formula & space group & system & method & remark & result \\
\hline
non-crystalline Te$_{44}$Se$_{34}$Zr$_{16}$In$_6$ & - & - & ML-r²SCAN & a learned potential made the glass & zero-frequency dielectric constant 24.4 \\
AgRb$_4$Br$_6$ & P4/mnc & - & ML-r2SCAN+rVV10 & - & electron effective mass 2.14 m_0 \\
Sr4Tl2N & I41/amd & (105) surface & an ML model of the study of adsorption in HSE06+D4 (starting from r2SCAN+rVV10's structures) & - & HSE06+D4 adsorption energy of hydrogen -0.90 eV \\
DyZr3N2 & I4/mmm & - & ML-r²SCAN & - & free-carrier plasma frequency 3.55 eV \\
amorphous B40Si31Fe29 oxide & - & - & ML-r²SCAN & a learned potential made the glass & zero-frequency dielectric constant 5.33 \\
CeB$_4$ & P4/mbm & - & ML-r²SCAN & - & bulk modulus 181 GPa \\
hexagonal Re(10$\bar{1}$1)/orthorhombic Sr$_2$Ta$_2$O$_7$(010) Schottky contact & - & - & ML-r2SCAN+rVV10 with HSE06 band edges & this method failed a lab check & E$_c$ − E$_F$ at the interface -0.02 eV \\
Cmce Bi2TeO6(010) on Fm-3m Li2Te(111) & - & - & ML-r2SCAN+rVV10 with HSE06 band edges & - & valence band discontinuity ΔE$_v$ (positive if higher in the film) -1.71 eV \\
GaIn$_4$Mg$_{10}$Na$_5$Te$_{20}$ & Pc & - & ML-r2SCAN+rVV10 & - & estimated bandgap energy 1.82 eV \\
SnIrY & P$\bar{6}$2m & Ir$_{i}$ migration, path: the easiest & ML-r2SCAN on a learned potential's paths & - & diffusion energy barrier 0.70 eV \\
HfRb$_2$TeS$_2$ & Cmcm & (100) face & ML-r2SCAN+rVV10 & - & specific surface energy 0.29 J/m2 \\
non-crystalline Ta$_2$O$_5$–TiO$_2$–HfO$_2$ (60 mol% Ta$_2$O$_5$, 28.8 mol% TiO$_2$, 11.2 mol% HfO$_2$) & - & - & ML-r2SCAN+rVV10 & a learned potential made the glass & modulus of elasticity 98 GPa \\
V$_2$MnTe$_6$ & C2/m & V–Mn exchange defect, charge: 0 & ML-r²SCAN & - & formation energy of a close antisite pair 0.38 eV \\
non-crystalline S$_{69}$Ti$_{20}$Te$_{11}$ & - & - & ML-r2SCAN+rVV10 & a learned potential made the glass & formation energy E$_f$ -0.62 eV atom⁻¹ \\
ScB12 on Cd2SeTe(110) & - & - & ML-r²SCAN & - & interfacial energy 1.68 J/m2 \\
film of rhombohedral KLaO$_2$(0001) on rhombohedral RbTbSe$_2$(0001) & - & - & ML-r2SCAN+rVV10 & this method failed a lab check & work of separation W$_{sep}$ 1.03 J/m2 \\
P63/mmc Ta2GaC(0001) on F-43m InP(111)B & - & - & ML-r2SCAN+rVV10 with HSE06 band edges & this method failed a lab check & E$_c$ − E$_F$ at the interface 0.43 eV \\
RuAl(110)/LiF(110) stack & - & - & ML-r2SCAN+rVV10 with HSE06 band edges & - & E$_c$ − E$_F$ at the interface 5.74 eV \\
In0.875Ga0.125As0.25P0.75/In0.625Ga0.375As on InP(110) & - & - & ML-HSE06 + SOC & this method failed a lab check & valence band discontinuity ΔE$_v$ (positive if higher in the first layer) -0.34 eV \\
Au$_3$Zn/H-terminated diamond(110) interface & - & - & ML-r2SCAN with HSE06 band edges & this method failed a lab check & E$_c$ − E$_F$ at the interface 4.91 eV \\
La$_{0.6}$Si$_{0.4}$O$_{1.24}$P$_{0.31}$/4H-SiC gate stack & - & - & ML-r2SCAN with hybrid band edges & a learned potential made the glass; this method failed a lab check & conduction-edge offset (insulator relative to the semiconductor) 1.12 eV \\
HfMg$_4$N$_4$ & P2/m & - & ML-r²SCAN & - & ΔH$_f$ -1.12 eV atom⁻¹ \\
non-crystalline Se$_{48}$In$_{37}$Ga$_{12}$Ag$_3$ & - & - & ML-r²SCAN & a learned potential made the glass & zero-frequency dielectric constant 20.5 \\
Hf$_6$Li$_6$HCl$_{18}$ & P1 & - & ML-r²SCAN & without LO-TO splitting & top zone-centre optical mode 820 cm⁻¹ \\
In(101) on BeAl2O4(100) (olivine structure) & - & - & ML-r2SCAN+rVV10 with HSE06 band edges & - & E$_c$ − E$_F$ at the interface 4.50 eV \\
Al$_{0.7}$P$_{0.3}$O$_{1.31}$N$_{0.33}$/4H-SiC gate stack & - & - & ML-r2SCAN with hybrid band edges & a learned potential made the glass; this method failed a lab check & conduction-edge offset (insulator relative to the semiconductor) 1.74 eV \\
Pr$_3$Si$_2$O$_7$F$_3$ & Ibam & - & ML-r²SCAN & - & static relative permittivity 11.1 \\
In0.1875Ga0.8125As0.25Sb0.75/GaSb on GaSb(001) & - & - & ML-HSE06 + SOC & this method failed a lab check & valence band discontinuity ΔE$_v$ (positive if higher in the first layer) -0.07 eV \\
Ge$_5$CoO$_6$ & C2/m & (10$\bar{1}$) face, from the bulk band edges & ML-HSE06 & - & ionization energy 5.31 eV \\
Ba$_2$IrO$_8$H$_8$ & P2$_1$/c & - & ML-r²SCAN & - & bulk modulus 49.4 GPa \\
SbO$_5$Nb & P2$_1$2$_1$2$_1$ & fluorine-for-oxygen substitution (F$_{O}$), in the growth regime where the defect forms most readily & ML-r2SCAN with HSE06 band edges & further charges may be stable & defect formation energy E^f for a mid-gap Fermi level -0.68 eV \\
Li2RaGeS4 & I-42m & (001) surface & ML-r²SCAN & - & ionization energy 5.21 eV \\